Machine-learning estimates for possibly hypothetical materials (not simulated directly).

Crystal	Space group	System	Theory	Remark	Result
GaAlSe3	Pnma	at 300 K	ML-r²SCAN+rVV10	-	isotopically pure lattice thermal conductivity 6.0 W/(m K)
amorphous Hf25S44Se31	-	-	ML-r²SCAN+rVV10	a learned potential made the glass	density 6.02 g/cm³
PtIr2Ag2	I4/mmm	-	ML-DFT (r2SCAN)	-	shear modulus 79 GPa
Fe2CrN3	Cmcm	(001) face	ML-DFT (r2SCAN)	-	work function 4.67 eV
Cu2Sb on AlGaN2(10-10)	-	-	ML-DFT (r2SCAN)	-	interface energy 1.74 J/m²
body-centered cubic Nb	-	Si at infinite dilution	ML-DFT (r2SCAN)	-	heat of solution from its element -1.10 eV
Bi2Sr2Ba	P-3m1	neutral strontium vacancy (V_Sr), Sr-rich conditions	ML-DFT (r2SCAN)	-	formation energy 3.49 eV
a-Mo76P19Sc5	-	-	ML-DFT (r2SCAN)	a learned potential made the glass; the modulus is about 15% above a fully relaxed glass's	Young's modulus 180 GPa
Al3Ni/Al2O3 gate stack	-	-	ML-DFT (r2SCAN)	a learned potential made the glass; this method failed a lab check	effective work function 3.65 eV
Rb2SnIBr5	I4mm	-	ML-r²SCAN+rVV10	-	hole mass 1.17 m_e
Au5Cu4Ge	P4/mmm	-	ML-DFT (r2SCAN)	-	estimated band gap 0.00 eV
Pm-3m RbHgF3(110) on F-43m InP(110)	-	-	ML-r²SCAN+rVV10 with HSE06 band edges	-	valence offset (film less substrate) -1.40 eV